A fitted model's guesses for known or invented materials

[ML-r2SCAN meta-GGA] Ca2Al2O5 (Ima2): shear modulus = 84 GPa